These calculated values have been blurred a little, so none is exact

approximate HSE06 gives the Hf-Ca pair (HfAl–CaAl) in aluminum nitride an E_bind for Ca_Al^{+1} + Hf_Al^{+1} -> (Ca_Al-Hf_Al)^{+2} (energy released on pairing) of 0.08 eV.